{"formula": "monolayer GeSe on RuAl(110)", "xc": "ML-r²SCAN+rVV10 with HSE06 band edges", "remark": "this method failed a lab check", "electron barrier [eV]": 0.87}
{"formula": "monolayer Sb2Te3 on HfTe2", "xc": "ML-r²SCAN+rVV10 with HSE06 band edges", "remark": "this method failed a lab check", "electron barrier [eV]": 0.36}
{"formula": "1L bismuth selenide/palladium(100) interface", "xc": "ML-r²SCAN+rVV10 with HSE06 band edges", "remark": "this method failed a lab check", "electron barrier [eV]": -0.47}
{"formula": "1L MoSSe (S side down)/ruthenium(0001) interface", "xc": "ML-r²SCAN+rVV10 with HSE06 band edges", "remark": "this method failed a lab check", "electron barrier [eV]": 0.64}
{"formula": "1L tungsten diselenide/1T-TaSe2 interface", "xc": "ML-r²SCAN+rVV10 with HSE06 band edges", "remark": "this method failed a lab check", "electron barrier [eV]": 1.43}
{"formula": "1L MoSi2N4/silver(111) interface", "xc": "ML-r²SCAN+rVV10 with HSE06 band edges", "remark": "this method failed a lab check", "electron barrier [eV]": 0.12}
{"formula": "1L platinum diselenide/CuZn(110) interface", "xc": "ML-r²SCAN+rVV10 with HSE06 band edges", "remark": "this method failed a lab check", "electron barrier [eV]": 0.89}
{"formula": "1L phosphorene/cobalt disilicide (110) interface", "xc": "ML-r²SCAN+rVV10 with HSE06 band edges", "remark": "this method failed a lab check", "electron barrier [eV]": 0.58}
{"formula": "1L gallium selenide/nickel ditelluride interface", "xc": "ML-r²SCAN+rVV10 with HSE06 band edges", "remark": "this method failed a lab check", "electron barrier [eV]": 1.18}
{"formula": "1L platinum diselenide/arsenic(01-12) interface", "xc": "ML-r²SCAN+rVV10 with HSE06 band edges", "remark": "this method failed a lab check", "electron barrier [eV]": 0.56}
{"formula": "1L zirconium nitride chloride/Ti3C2Cl2 interface", "xc": "ML-r²SCAN+rVV10 with HSE06 band edges", "remark": "this method failed a lab check", "electron barrier [eV]": 0.25}
{"formula": "1L molybdenum ditelluride/thallium(0001) interface", "xc": "ML-r²SCAN+rVV10 with HSE06 band edges", "remark": "this method failed a lab check", "electron barrier [eV]": 0.35}
{"formula": "monolayer GeSe on VN(100)", "xc": "ML-r²SCAN+rVV10 with HSE06 band edges", "remark": "this method failed a lab check", "electron barrier [eV]": 0.42}
{"formula": "monolayer ZrSe2 on Ga(010)", "xc": "ML-r²SCAN+rVV10 with HSE06 band edges", "remark": "this method failed a lab check", "electron barrier [eV]": 0.27}
{"formula": "1L platinum disulfide/tantalum(111) interface", "xc": "ML-r²SCAN+rVV10 with HSE06 band edges", "remark": "this method failed a lab check", "electron barrier [eV]": 2.06}
{"formula": "1L WSSe (Se side down)/vanadium ditelluride interface", "xc": "ML-r²SCAN+rVV10 with HSE06 band edges", "remark": "this method failed a lab check", "electron barrier [eV]": 1.49}